Estimates, from a fitted model

For each compound: ML-estimated formation energy [eV/atom]; ML-estimated total thermal conductivity [W/m·K]; ML-estimated incompressibility [GPa]
LuBr3, -2.12, 1.48, 17.7
Yb2S2O7, -2.51, 3.70, 72
ZrB3, -0.79, 70, 226
ordered CoSb1.5As2.5, -0.17, 3.97, 105
In10Zr7, -0.46, 15.2, 95
ZrSi3, -0.56, 29.4, 126
Sr3In4O9, -2.35, 3.42, 122
NBi2, 0.34, 7.8, 53